Machine-learning estimates, not calculations

compound; functional; remark; W_sep [J/m2]
Pbcn Rh2S3(100) on Pnma MoO3(100); ML-r2SCAN+rVV10; -; 0.3
fcc Pt(111) on monoclinic CoGe(110); ML-r2SCAN+rVV10; -; 3.6
rhombohedral Ni3S2(10-11) on trigonal MgAl2C2(0001); ML-r2SCAN+rVV10; this method failed a lab check: work of separation; 1.4
CaMoO4(001)/Tl(0001) interface; ML-r2SCAN+rVV10; this method failed a lab check: a work of adhesion's change between two substrates; 0.4
orthorhombic GaO2H(100) on rhombohedral B6P(10-11); ML-r2SCAN+rVV10; -; 3.1
Immm Ti3B4(001) on Pnma Ca3SiO(001); ML-r2SCAN+rVV10; this method failed a lab check: work of separation; 0.9
cubic Sc3InN(100) on L12 NbIr3(100); ML-r2SCAN+rVV10; -; 4.6
tetragonal BaNb7O9(001) on cubic CoGa(110); ML-r2SCAN+rVV10; -; 1.5
C15 MgCu2(110) on rhombohedral CuAlO2(01-12); ML-r2SCAN+rVV10; this method failed a lab check: work of separation; 1.2
C2/m CoGe(110) on R-3m LiPb(11-20); ML-r2SCAN+rVV10; -; 1.7
corundum-structured Al2O3(0001)/Ba(110) interface; ML-r2SCAN+rVV10; this method failed a lab check: a work of adhesion's change between two substrates; 1.6
δ-NbN(100) on MoSi2-type TaNi2(001); ML-r2SCAN+rVV10; -; 3.7
cubic CdS(111)A on cubic InP(111)A; ML-r2SCAN+rVV10; -; 1
Pca21 PtGeSe(010) on I-43m Li3NbO4(100); ML-r2SCAN+rVV10; -; 0.4
cubic Cu3NbSe4(100) on cubic GaAs(100); ML-r2SCAN+rVV10; -; 1
fcc Cu(110) on rhombohedral RbLuS2(10-14); ML-r2SCAN+rVV10; this method failed a lab check: work of separation; 0.9
C15 ZrW2(110) on rutile RuO2(101); ML-r2SCAN+rVV10; -; 5.1
rhombohedral HgIn(01-12) on cubic Ag2O(100); ML-r2SCAN+rVV10; this method failed a lab check: work of separation; 1.9
cubic NiMnSb(100) on fluorite CaF2(110); ML-r2SCAN+rVV10; this method failed a lab check: work of separation; 0.7
Pnnm OsAs2(010) on Pnma LaGaO3(100); ML-r2SCAN+rVV10; -; 1.5
tetragonal Hf3Ge2(110) on monoclinic CuAl(11-2); ML-r2SCAN+rVV10; -; 3.4
corundum-structured In2O3(01−12)/Ni(111) interface; ML-r2SCAN+rVV10; this method failed a lab check: a work of adhesion's change between two substrates; 2.1
P-3m1 CaCd2P2(10-11) on P3121 Se(10-10); ML-r2SCAN+rVV10; -; 0.5
cubic Fe(100) on orthorhombic YGe(111); ML-r2SCAN+rVV10; -; 3.3
Ga(010) on S-ended Ti2SC(0001) (211 MAX structure); ML-r2SCAN+rVV10; this method has passed no lab check, and failed one on pairs that react; 1.4
monoclinic SrNb2O6(101) on orthorhombic BaSiO3(001); ML-r2SCAN+rVV10; -; 0.9
tetragonal Cr5B3(112) on CsCl-type TmTl(100); ML-r2SCAN+rVV10; -; 3.7
CaCO3(10−14)/Mg(0001) interface; ML-r2SCAN+rVV10; this method failed a lab check: a work of adhesion's change between two substrates; 0.5
cubic NaBr(110) on orthorhombic InS(101); ML-r2SCAN+rVV10; -; 0.3
L12 Ni3Si(100) on tetragonal Ba2Nb5O9(001); ML-r2SCAN+rVV10; -; 1.9
MoC(10−11)/Ag(111) interface; ML-r2SCAN+rVV10; this method has passed no lab check, and failed one on pairs that react; 2.4
R-3m HgIn(01-12) on Fm-3m Fe3Al(111); ML-r2SCAN+rVV10; -; 2.3